Values estimated by a neural network for materials that may not exist

We ran ML-r²SCAN on Sc3Os on amorphous Al2O3 (remark: a learned potential made the glass) and found that its unrelaxed work of separation is 3.6 J/m².

We ran ML-r²SCAN on a (151)-oriented surface of Ta-Be compound Ta2Be3 in Cmcm, no. 63 and found that its surface energy is 3.2 J/m².

We ran ML-r2SCAN+U on the (100) surface of Ag6Si2O7 in C2/m and found that its surface energy is 0.6 J/m².

We ran ML-r²SCAN on a (112)-oriented surface of HoIr3Li2Lu2O18Rb4 in P4/mmm, no. 123 and found that its work function is 4.9 eV.

When ordered HfSiTe0.5Se0.5 in Imm2, no. 44 is calculated with ML-r2SCAN+rVV10, the formation energy is -0.9 eV per atom.

When K2Bi2Ti3O10 in I4/mmm is calculated with ML-r²SCAN, the formation energy is -2.5 eV per atom.

We ran ML-r²SCAN on Cu15In4Ru5Se4Te12 in Pmc21, no. 26 and found that its plasma frequency is 1.3 eV.

When CuC2O2N2 in R3c is calculated with ML-r²SCAN, the mean linear thermal expansion at 300 K is 12 ppm/K.

When F8La2Ni in C2/m, no. 12 is calculated with ML-HSE06, the predicted band gap is 6.4 eV.

We ran ML-r²SCAN on Zr(CO3)(OH)2 in P21 and found that its static dielectric constant is 10.

We ran ML-r2SCAN+rVV10 on a (11-1)-oriented surface of bismuth aluminum oxide (BiAlO4) in P2/c, no. 13 and found that its surface energy is 1.3 J/m².

We ran ML-r2SCAN+rVV10 on ordered InTe0.25Se0.75 in R3m, no. 160 (calculated at 300 K) and found that its isotopically pure lattice thermal conductivity is 5 W/(m K).